Machine-learning estimates for possibly hypothetical materials:

Calculations on Ru2CaRaO6 (space group Pmc2_1, orthorhombic) with ML-r2SCAN yield an incompressibility K of 156 GPa.